Estimated by a model fitted to DFT

Crystal  Method  Remark  W_sep [J m⁻²]
VB(010) grown on MnIr(110)  ML-r2SCAN+rVV10  -  5.34
Fm-3m Rb2TeCl6(100) on Cmc21 Si2N2O(110)  ML-r2SCAN+rVV10  -  0.65
TiAl(101) grown on CoSi₂(111)  ML-r2SCAN+rVV10  -  3.41
ZrRh₃(111) grown on HoAuSn(110)  ML-r2SCAN+rVV10  this method failed a lab check: work of separation  3.24
Fe(110) deposited on Mo-terminated A15-structured Mo₃Si(110)  ML-r2SCAN+rVV10  this method has passed no lab check, and failed one on pairs that react  5.32
V(100) grown on Ca₂Ge(100)  ML-r2SCAN+rVV10  this method failed a lab check: work of separation  1.58
rhombohedral Ga₂O₃(011̄2) grown on HfSe₃(001)  ML-r2SCAN+rVV10  -  0.39
PtTe₂(0001) grown on trigonal La₂O₃(011̄1)  ML-r2SCAN+rVV10  this method failed a lab check: work of separation  0.49
MgAu(110) grown on cubic CdS(100)  ML-r2SCAN+rVV10  this method failed a lab check: work of separation  1.23
PtCoO₂(011̄2) grown on BaBiO₃(111)  ML-r2SCAN+rVV10  this method failed a lab check: work of separation  1.35
NdNbO₄(010) grown on InGaP₂(100) [zincblende (110)]  ML-r2SCAN+rVV10  -  0.48
Pm-3n V3Ge(111) on R-3m NaTmS2(0001)  ML-r2SCAN+rVV10  this method failed a lab check: work of separation  1.38
TiAl(110) grown on Pt(111)  ML-r2SCAN+rVV10  -  5.35
Sr₃SnO(100) grown on WN(101̄0)  ML-r2SCAN+rVV10  -  1.89
KHoS₂(0001) grown on MgBr₂(0001)  ML-r2SCAN+rVV10  -  0.19
CaTi₂O₄(021) grown on LaRh₂(110)  ML-r2SCAN+rVV10  -  3.14
SnO₂(100) grown on Ba₂HfS₄(001)  ML-r2SCAN+rVV10  -  0.99
P63/mmc Ru(10-10) on Pnma Ir2Si(100)  ML-r2SCAN+rVV10  -  5.08
Ti₃InN(110) grown on Sr₃GeO(100)  ML-r2SCAN+rVV10  this method failed a lab check: work of separation  1.8
HoMg(100) grown on YZn(100)  ML-r2SCAN+rVV10  -  2.42
I41/amd WB(001) on Pm-3n V3Sn(100)  ML-r2SCAN+rVV10  -  4.18
WSi₂(001) grown on Al(111)  ML-r2SCAN+rVV10  -  2.43
ZrW₂(111) grown on CdBr₂(0001) [4H polytype]  ML-r2SCAN+rVV10  this method failed a lab check: work of separation  1.36
MnO(100) grown on LiBr(100)  ML-r2SCAN+rVV10  -  0.45
AlB2-type YSi₂(112̄0) grown on CuAlSe₂(110)  ML-r2SCAN+rVV10  this method failed a lab check: work of separation  0.61
Au(111) grown on Mo₃Ga(100)  ML-r2SCAN+rVV10  -  3.3
F-43m BeTe(110) on Cc Cu2SnS3(010)  ML-r2SCAN+rVV10  -  1.38
ZrPtGe(001) grown on Pt₂Si(112)  ML-r2SCAN+rVV10  -  2.99
Zr₅Ge₃(101̄0) grown on TiO₂(112) [I4₁/amd]  ML-r2SCAN+rVV10  this method failed a lab check: work of separation  2.4
Rh(110) grown on Zn₂V₂O₇(021)  ML-r2SCAN+rVV10  this method failed a lab check: work of separation  1.64
Sm₂O₂S(011̄1) grown on CaGeN₂(001)  ML-r2SCAN+rVV10  -  1.56
HfSe₃(001) grown on tetragonal HfO₂(001)  ML-r2SCAN+rVV10  -  0.35